The following values are all machine-learning estimates of the named functional's results, rather than calculations or measurements. Some random noise has been added.

ML-HSE06 predicts the pair binding energy for interstitial Ru paired with one N atom in place of a host Si atom at nearest-neighbour distance in SiGe (F-43m) (remark: all defects neutral) to be 0.9 eV.
Within the ML-HSE06 approximation, the interstitial trapping energy for an extra Ta atom between lattice sites added to a complex of one vacancy and three C on adjoining lattice sites in Si (remark: all defects neutral) takes the value 5.0 eV.
The ML-HSE06 value of the pair binding energy (energy of the isolated neutral defects minus that of the neutral pair) for the nearest-neighbour pair of the C-on-As substitution and Au at a site normally held by Al in AlAs is about 0.4 eV.
The entry for the dopant-decorated vacancy NAs2V in Si (remark: all defects neutral) records the ML-HSE06 total binding energy as 6.06 eV.
